Calculated results with some random noise added

With approximate HSE06, we obtain for O occupying one Se site and an empty W lattice site on neighbouring sites in 2H-WSe2 an equilibrium binding energy at the conduction band's bottom of 0.34 eV.

Calculations on a nearest-neighbor pair of substitutional Sr on the Hf sublattice and Ba on the Hf site in monoclinic HfO2 (P21/c) with approximate HSE06 (remark: the host may rearrange around Ba_Hf–Sr_Hf(0); the host may rearrange around Ba_Hf(+1); a lower state of Ba_Hf(+1) may be missing; the host may rearrange around Sr_Hf(+2)) yield an equilibrium binding energy at the host's own trapped hole's level of 0.59 eV.

With approximate HSE06, we obtain for substitutional Zn on the Al site immediately neighbouring one Cu atom in an interstitial position in α-Al2O3 (remark: Zn_Al–Cu_i can rearrange into a lower defect) a stabilization energy of the pair in Zn_Al(-1) + Cu_i(+2) → Zn_Al–Cu_i(+1) of 1.35 eV.

With approximate HSE06, we obtain for O on As's site next to Si on As's site in zinc-blende GaAs (F-43m) a pair binding energy (O_As(+1) + Si_As(-1) → O_As–Si_As(0)) of 0.46 eV.

Calculations on a complex of a single P atom replacing Te and the Ag_Cd substitutional defect at nearest-neighbour separation in zinc-blende CdTe with approximate HSE06 yield a binding energy (positive if they attract) (Fermi level at mid-gap) of -0.18 eV.

With approximate HSE06, we obtain for the first-neighbour pair formed by S at a site normally held by O and Fe on the Ga sublattice in beta-Ga2O3 (C2/m) a ε(0/-1) measured down from the conduction band edge of 0.71 eV.

Calculations on the nearest-neighbour configuration of substitutional Au on the Si site and Se substituting for Si in diamond cubic Si (Fd-3m) with approximate HSE06 yield a binding energy (positive if they attract) (Au_Si(0) + Se_Si(+2) → Au_Si–Se_Si(+2)) of 0.83 eV.

Calculations on substitutional Mg on the Si sublattice in 4H-SiC with approximate HSE06 yield a -1/-2 level relative to the VBM of 1.47 eV.